Estimates from a network trained on simulations for possibly hypothetical materials (not simulated directly).

[ML-r²SCAN] tetragonal Au4Pd18Sn2Ti (P4/nmm, No. 129): solar energy absorption of an opaque layer = 33.0 %
[ML-r2SCAN+U] triclinic CaSc2Se4O12 (P1, No. 1): Poisson's ratio (μ) = 0.273